Surrogate-model predictions for possibly hypothetical materials (not calculations):

ML-r²SCAN with HSE06 band edges predicts that Al_i in CaAl2GeO6 (P-1, #2) (in the growth regime where the defect forms most readily) (remark: further charges may be stable) has a defect formation energy with EF halfway between the VBM and CBM of 3.77 eV. ML-r²SCAN with HSE06 band edges gives O_As in CdGeAsP (Cc, #9) (in the growth regime where the defect forms most readily) (remark: further charges may be stable) a defect formation energy with EF halfway between the VBM and CBM of 2.02 eV. an ML model of the study of a defect (r²SCAN+rVV10, against HSE06's band edges) gives interstitial H in RbPrSe2 (Ia-3d) (remark: further charges may be stable) a mid-gap defect formation energy in the most favourable chemical-potential limit of 1.75 eV. ML-r²SCAN with HSE06 band edges predicts that Mg_In in In(SeO3)(OH) (P-1, #2) (in the growth regime where the defect forms most readily) (remark: further charges may be stable) has a defect formation energy with EF halfway between the VBM and CBM of 0.24 eV. an ML model of the study of a defect (r²SCAN, against HSE06's band edges, with one trapped carrier's self-interaction removed) gives As_Te in La2O2Te (I4/mmm, #139) (remark: further charges may be stable) a mid-gap defect formation energy in the most favourable chemical-potential limit of 0.00 eV. ML-r²SCAN+rVV10 with HSE06 band edges gives C_Te in Ag2CdGeTe2Se2 (C2, #5) (in the growth regime where the defect forms most readily) (remark: further charges may be stable) a defect formation energy with EF halfway between the VBM and CBM of 4.09 eV. ML-r²SCAN with HSE06 band edges gives V on In's site in LiInS2 (P3m1) (in the growth that favours it most) (remark: further charges may be stable) a defect formation energy with EF halfway between the VBM and CBM of 0.65 eV. an ML model of the study of a defect (r²SCAN, against HSE06's band edges) predicts that Li_i in BaTi4O9 (Pmmn, #59) (remark: further charges may be stable) has a mid-gap defect formation energy in the most favourable chemical-potential limit of -1.16 eV. an ML model of the study of a defect (r²SCAN+rVV10, against HSE06's band edges) gives H_i in K2Au2TiTe4 (C222, #21) (remark: further charges may be stable) a mid-gap defect formation energy in the most favourable chemical-potential limit of 1.72 eV. ML-r²SCAN with HSE06 band edges predicts that Si on Ga's site in CuGaO2 (R-3m) (in the growth that favours it most) (remark: further charges may be stable) has a defect formation energy with EF halfway between the VBM and CBM of 1.45 eV. an ML model of the study of a defect (r²SCAN, against HSE06's band edges) gives Mg on In's site in In2SnSe (I-42d) (remark: further charges may be stable) a mid-gap defect formation energy in the most favourable chemical-potential limit of 1.47 eV. an ML model of the study of a defect (r²SCAN, against HSE06's band edges) predicts that H_i in Cu2In2TeS3 (C2, #5) (remark: further charges may be stable) has a mid-gap defect formation energy in the most favourable chemical-potential limit of 1.36 eV.